SnTaPtO6 [P42nm], at 300 K; ML-r2SCAN+U; monoisotopic lattice thermal conductivity: 14 W/(m K)
ZrOTe [P4/nmm]; ML-r2SCAN+rVV10; directionally averaged lattice thermal conductivity κl at room temperature for a monoisotopic composition (Peierls–Boltzmann equation, r2SCAN): 11 W/(m K)